* Ag2SO4 (001) [Fddd] covered by Mo5Si3 (100) [I4/mcm]: ML-r2SCAN+rVV10 with HSE06 band edges (remark: this method failed a lab check) n-type Schottky barrier height 1.05 eV
* BiSn on amorphous HfSiO4 with 4.5 O/nm² between them: ML-r²SCAN (remark: a learned potential made the glass) work of separation with slabs frozen at the interface geometry 1.39 J/m^2
* W3B2O2 [P63/mmc, No. 194], (10-12) surface: ML-r²SCAN surface formation energy 2.77 J/m^2
* lanthanum scandate (LaScO3) [P21, No. 4]: ML-HSE06 predicted band gap 5.72 eV
* V (110)/SiO2 (110) (rutile structure): ML-r2SCAN+rVV10 with HSE06 band edges n-type Schottky barrier height 3.48 eV
* K2Sn2Ge2O7 [P-3m1]: ML-r²SCAN predicted band gap 2.84 eV
* Ba2Cu3O6 [P4212, No. 90], (001) surface: ML-r²SCAN surface formation energy 0.65 J/m^2
* In7Ga24VN32 [P-43m], neutral N vacancy, N-rich: ML-r²SCAN ΔE_f 1.81 eV
* RbAg4Se3 [P4/mmm, No. 123]: ML-r²SCAN bulk resistivity at room temperature 92 μΩ·cm
* Cs4Te2S3O3 [P21/c, No. 14]: ML-PBE0 predicted band gap 4.36 eV
* amorphous Sb22S9Ga69: ML-r2SCAN+rVV10 (remark: a learned potential made the glass) Young's modulus 61 GPa
* Ti5Rh [Cmmm, No. 65]: ML-PBEsol bulk modulus B_0 138 GPa
* O impurity in Ta at T = 650 K: ML-r²SCAN free energy of grain boundary segregation -1.37 eV
* CuAlSe2 (101) [I-42d] covered by Li (110) [Im-3m]: ML-r2SCAN+rVV10 with HSE06 band edges (remark: this method failed a lab check) n-type Schottky barrier height 0.53 eV
* Se14H18MgO6 [P21/c, No. 14]: ML-r2SCAN+rVV10 bulk modulus B_0 17.2 GPa
* Ni2Ge on top of AlGaSb2 (110): ML-r2SCAN with HSE06 band edges (remark: this method failed a lab check) n-type Schottky barrier height 0.37 eV
* Ba5Zr2NbAg3O11 [P-6m2, No. 187]: ML-r²SCAN predicted band gap 0.00 eV
* La12RuPt6 [R-3, No. 148], (10-11) surface: ML-r²SCAN workfunction 2.72 eV
* Ac2Hg3O6 [C2/m, No. 12], substitutional F on the O site (F_O): an ML model of the study of a defect (r2SCAN, against HSE06's band edges) (remark: further charges may be stable) defect formation energy for a midgap Fermi level, minimized over the allowed atomic chemical potentials 0.86 eV
* β-Al0.75In0.5Ga0.75O3/β-Ga1.75Al0.25O3 heterostructure, strained to β-Al1.25In0.25Ga0.5O3 (010): an ML model of a dielectric-dependent hybrid + SOC (remark: this method failed a lab check) valence band step from β-Al0.25Ga1.75O3 to β-Al0.75In0.5Ga0.75O3 0.06 eV
* Mg2ZnO3 [Cc, No. 9]: ML-r²SCAN (remark: without LO-TO splitting) highest optical phonon frequency at Γ 570 1/cm
* MgNiCuSn [F-43m, No. 216]: ML-HSE06 ΔE_f -0.17 eV atom⁻¹
* amorphous Zn64Sn25Mg6Ga5 oxide: ML-r2SCAN+rVV10 (remark: a learned potential made the glass) Young's modulus 108 GPa
* YNbGe7Bi7O16 [C2/c, No. 15], T/K = 300: ML-r²SCAN isotopically pure κ_ph 1.67 W/(m K)